Surrogate-model predictions

{"formula": "trigonal magnesium iodide (0001) on top of monoclinic Cu2SiS3(010)", "xc": "ML-r2SCAN+rVV10", "work of separation W_sep [J m⁻²]": 0.2}
{"formula": "palladium(111) in contact with rock salt-structured niobium nitride (110)", "xc": "ML-r2SCAN+rVV10", "remark": "this method has passed no lab check, and failed one on pairs that react", "work of separation W_sep [J m⁻²]": 3.9}
{"formula": "C15 YNi2(111) on top of trigonal aluminum phosphate (0001)", "xc": "ML-r2SCAN+rVV10", "remark": "this method failed a lab check: work of separation", "work of separation W_sep [J m⁻²]": 2.97}
{"formula": "orthorhombic neodymium gallate (100) on top of rhombohedral RbTmO2(10-14)", "xc": "ML-r2SCAN+rVV10", "work of separation W_sep [J m⁻²]": 1.25}
{"formula": "cubic LaCd(100) on top of cubic sodium bromide (100)", "xc": "ML-r2SCAN+rVV10", "remark": "this method failed a lab check: work of separation", "work of separation W_sep [J m⁻²]": 0.38}
{"formula": "P63/mmc Zr2InN(0001) on P-3m1 NiTe2(0001)", "xc": "ML-r2SCAN+rVV10", "work of separation W_sep [J m⁻²]": 2.71}
{"formula": "MAX-phase Zr2InN(10-10) on top of rhombohedral trinickel diselenide (11-20)", "xc": "ML-r2SCAN+rVV10", "work of separation W_sep [J m⁻²]": 2.62}
{"formula": "cubic cobalt aluminide (100) on top of C15 NdPt2(100)", "xc": "ML-r2SCAN+rVV10", "work of separation W_sep [J m⁻²]": 4.41}
{"formula": "hexagonal Pt2Si3(0001) on top of fcc nickel(111)", "xc": "ML-r2SCAN+rVV10", "work of separation W_sep [J m⁻²]": 4.03}
{"formula": "tantalum nitride (11-20) (P-6m2) on top of cubic copper tantalum selenide (110)", "xc": "ML-r2SCAN+rVV10", "remark": "this method failed a lab check: work of separation", "work of separation W_sep [J m⁻²]": 1.56}
{"formula": "α-Pt2Si(100) on top of cubic scandium monoselenide (100)", "xc": "ML-r2SCAN+rVV10", "work of separation W_sep [J m⁻²]": 2.09}
{"formula": "rock-salt terbium monotelluride (100) on top of hexagonal Nb3S4(10-10)", "xc": "ML-r2SCAN+rVV10", "work of separation W_sep [J m⁻²]": 1.22}
{"formula": "Be(0001) on NbSi2(0001) (C40 structure)", "xc": "ML-r2SCAN+rVV10", "remark": "this method has passed no lab check, and failed one on pairs that react", "work of separation W_sep [J m⁻²]": 3.01}
{"formula": "hexagonal Nb5N6(0001) on top of cubic TbHg(110)", "xc": "ML-r2SCAN+rVV10", "work of separation W_sep [J m⁻²]": 2.54}
{"formula": "body-centered tetragonal indium(101) on top of rhombohedral RbSmO2(10-14)", "xc": "ML-r2SCAN+rVV10", "remark": "this method failed a lab check: work of separation", "work of separation W_sep [J m⁻²]": 0.54}
{"formula": "P-6m2 WC(10-11) on Pm-3m YMg(100)", "xc": "ML-r2SCAN+rVV10", "work of separation W_sep [J m⁻²]": 3.73}
{"formula": "CrB-type nickel monoboride (111) on top of half-Heusler lithium zinc phosphide (110)", "xc": "ML-r2SCAN+rVV10", "remark": "this method failed a lab check: work of separation", "work of separation W_sep [J m⁻²]": 1.29}
{"formula": "tetragonal iron platinum (100) on top of orthorhombic rubidium tetrachlorozincate (001)", "xc": "ML-r2SCAN+rVV10", "remark": "this method failed a lab check: work of separation", "work of separation W_sep [J m⁻²]": 0.77}
{"formula": "P6/mmm MgB2(10-11) on Fm-3m CdO(100)", "xc": "ML-r2SCAN+rVV10", "remark": "this method failed a lab check: work of separation", "work of separation W_sep [J m⁻²]": 1.81}
{"formula": "CuZn(110) on NaTaO3(120) (orthorhombic perovskite structure)", "xc": "ML-r2SCAN+rVV10", "remark": "this method failed a lab check: a work of adhesion's change between two substrates", "work of separation W_sep [J m⁻²]": 0.55}
{"formula": "anti-PbCl2-type cesium sulfide (001) on top of orthorhombic calcium titanate (010)", "xc": "ML-r2SCAN+rVV10", "work of separation W_sep [J m⁻²]": 0.6}
{"formula": "hafnium(0001) in contact with Mo-terminated CuAl2-structured dimolybdenum boride (001)", "xc": "ML-r2SCAN+rVV10", "remark": "this method has passed no lab check, and failed one on pairs that react", "work of separation W_sep [J m⁻²]": 4.75}
{"formula": "cubic yttrium phosphide (100) on top of hcp osmium(0001)", "xc": "ML-r2SCAN+rVV10", "work of separation W_sep [J m⁻²]": 2.7}
{"formula": "rhombohedral barium hexafluorotitanate (11-20) on top of MoSi2-type OsAl2(001)", "xc": "ML-r2SCAN+rVV10", "work of separation W_sep [J m⁻²]": 1.13}